{"formula": "Fr4GdOs2O5F9", "sg": "C2/m", "xc": "ML-HSE06", "predicted bandgap [eV]": 2.5}
{"formula": "Ag2PdCl5", "sg": "Cmcm", "xc": "ML-HSE06", "predicted bandgap [eV]": 0.0}